Estimated by a model fitted to DFT

Crystal	Theory	Remark	Work of separation [J/m²]
Fm-3m PrH2(111) on Fd-3m C(111)	ML-estimated r2SCAN+rVV10	this method failed a lab check: work of separation	3.56
MnPd(001) on PbZrO3(001)	ML-estimated r2SCAN+rVV10	this method failed a lab check: work of separation	1.64
PdHg(110) on ZnCN2(100)	ML-estimated r2SCAN+rVV10	this method failed a lab check: work of separation	0.49
LaH2(111) on Pd3Sn(110)	ML-estimated r2SCAN+rVV10	-	2.64